Task: estimate the ML-r2SCAN result for Ho2Si2O7 (P21/c).
Answer: shear modulus of elasticity 64 GPa

Task: estimate the ML-r²SCAN+rVV10 with HSE06 band edges result for Li incorporated on the Zn sublattice in MgZnSe₂ (P4̄m2) (at the allowed chemical potentials that minimize its formation energy) (remark: further charges may be stable).
Answer: formation energy (EF = Eg/2) 0.12 eV

Task: estimate the ML-r2SCAN result for Hf₄Ti₃SiO₁₆ (P2₁/c).
Answer: K0 201 GPa

Task: estimate the ML-HSE06+SOC result for MgS0.1875Te0.8125/Cd0.75Mg0.25Te on CdTe(001) (remark: this method failed a lab check).
Answer: VBM of the first layer relative to the second layer -0.44 eV